# Machine-learning estimates for known or invented materials (not calculations)

tantalum metal (Ta) in P63/mmc, No. 194, dilute solid solution of sulfur | ML-r2SCAN | ΔH_sol (elemental solute reference): -0.3 eV
face-centered cubic gold, dilute solid solution of barium | ML-r2SCAN | ΔH_sol (elemental solute reference): -0.3 eV
zinc metal (Zn) in Fd-3m, No. 227, dilute solid solution of tin | ML-r2SCAN | ΔH_sol (elemental solute reference): 0.7 eV
calcium metal (Ca) in Im-3m, No. 229, dilute solid solution of nickel | ML-r2SCAN | ΔH_sol (elemental solute reference): 0.7 eV
fcc copper, dilute solid solution of barium | ML-r2SCAN | ΔH_sol (elemental solute reference): 4.3 eV
Al in P63/mmc, dilute Si solute | ML-r2SCAN | ΔH_sol (elemental solute reference): 0.7 eV
yttrium (Y) in P63/mmc, No. 194, dilute solid solution of tin | ML-r2SCAN | ΔH_sol (elemental solute reference): -1.7 eV
Ag in Fm-3m, dilute Ga solute | ML-r2SCAN | ΔH_sol (elemental solute reference): 0.0 eV
Ru in P63/mmc, dilute Cu solute | ML-r2SCAN | ΔH_sol (elemental solute reference): 0.9 eV
hafnium metal (Hf) in Fm-3m, No. 225, dilute solid solution of arsenic | ML-r2SCAN | ΔH_sol (elemental solute reference): -0.7 eV